# ML estimates for possibly hypothetical materials

YNbO4 in P21/c by ML-HSE06 → formation energy from the elements -3.22 eV per atom
monoclinic ZrSc2O5 in P21/c, #14 by ML-r²SCAN → formation energy from the elements -3.76 eV per atom
tetragonal CaP2N4 in I4/mmm, #139 by ML-r2SCAN+rVV10 → formation energy from the elements -0.96 eV per atom
orthorhombic Ga4Al4Np2Ge7 in Pnn2, #34 by ML-r²SCAN → formation energy from the elements -0.20 eV per atom